1. CrCo2GaC (P4/mmm, tetragonal): ML-r2SCAN interband ε2 (3 eV) 11
2. HfTa2N3 (Immm, orthorhombic): ML-r2SCAN interband ε2 (3 eV) 4.1
3. SnMo3Ge4 (Imm2): ML-r2SCAN interband ε2 (3 eV) 20
4. CoCdP (P212121): ML-r2SCAN interband ε2 (3 eV) 14
5. Mn3Ni (Cmcm, orthorhombic): ML-r2SCAN interband ε2 (3 eV) 18
6. Mg4Pt2AlIn (P-6m2, hexagonal): ML-r2SCAN interband ε2 (3 eV) 11
7. Ca2Pt3ZnAs4 (P-4m2, tetragonal): ML-r2SCAN interband ε2 (3 eV) 11
8. Co2Sn3Ir18Rh4W3 (P1, triclinic): ML-r2SCAN interband ε2 (3 eV) 24
9. Ca2YZrSb4 (P2/m, monoclinic): ML-r2SCAN interband ε2 (3 eV) 6.8
10. ScZnSi2BiPd9 (Cmcm, orthorhombic): ML-r2SCAN interband ε2 (3 eV) 12
11. Ba2NiRh4 (R-3m, rhombohedral): ML-r2SCAN+U interband ε2 (3 eV) 12
12. SrK2B6 (Immm, orthorhombic): ML-r2SCAN interband ε2 (3 eV) 2.2
13. Y2PdAu3Ga4 (P-4m2, tetragonal): ML-r2SCAN interband ε2 (3 eV) 10
14. ZrPdSi (Pnma, orthorhombic): ML-r2SCAN interband ε2 (3 eV) 14
15. Ca2Co3Sn2 (R3m, rhombohedral): ML-r2SCAN interband ε2 (3 eV) 10
16. SrPd8P2 (C2/m): ML-r2SCAN interband ε2 (3 eV) 10